Estimates, from a fitted model

For each compound: ML-estimated band gap [eV]; ML-estimated Debye temperature [K]; ML-estimated highest zone-centre phonon frequency [cm-1]; ML-estimated heat of formation [eV per atom]; ML-estimated zero-frequency dielectric constant
KVHg2Mo2O10: 2.60, 237, 1029, -1.8, 10.3
RbTmCdTe3: 1.78, 144, 169, -1.2, 12.2
BaHoCuTe3: 1.32, 181, 161, -1.4, 14.8
Cs2BaCr2O8 [R-3m]: 2.80, 238, 930, -2.3, 10.1
Sr0.7Ca0.3Mg2Sb2: 1.17, 272, 253, -0.8, 14.9
La0.9Pr0.1F3: 8.54, 348, 472, -4.4, 13.3
Sm2GeTeO4: 2.33, 324, 689, -2.8, 16.9
Li2ScSi4O10F: 7.27, 628, 1141, -3.2, 6.6
Rb0.25Cs0.75PrCdTe3: 1.81, 134, 170, -1.2, 12.5
ScPd0.92Se0.08Sb: 0.27, 309, 229, -1.1, 20.0
Nd0.9Sm0.1ClO: 4.64, 315, 486, -3.5, 13.2
Gd2CuSi4O12: 3.80, 452, 1128, -3.1, 8.0
KVO2F2: 2.94, 309, 955, -2.7, 11.1
ordered Mg0.75Cd0.25Se: 3.30, 232, 300, -1.3, 7.4
GaTe0.7Se0.3: 1.59, 191, 292, -0.62, 10.6
InSbF6 [Fm-3m]: 4.43, 184, 606, -2.4, 11.1
CsAlSi5O12: 7.66, 541, 1214, -3.1, 5.5
CuGa0.77Au0.23Se2: 1.16, 231, 264, -0.48, 11.7
NaSc(TeO3)2 [Pnma]: 4.20, 314, 785, -2.0, 11.8
NaGd2TaO6: 4.83, 393, 751, -3.3, 22.0
CuCl1.8Br0.2 [P42/mnm]: 2.14, 178, 360, -0.73, 6.3
BaMo0.85Cr0.15P2O8: 1.71, 386, 1217, -2.7, 9.2
Ag12As4S13: 2.05, 141, 366, -0.16, 19.9
ordered Ba0.25Ca0.75F2: 10.87, 418, 374, -4.2, 7.7